Estimates from a network trained on simulations

With ML-r2SCAN, we obtain for Rb2Li2SeO3 (#15) a CBM effective mass of 1.19 m₀.
Calculations on LiTl2PaS4 (P2/m) with ML-r2SCAN+rVV10 yield a CBM effective mass of 3.6 m₀.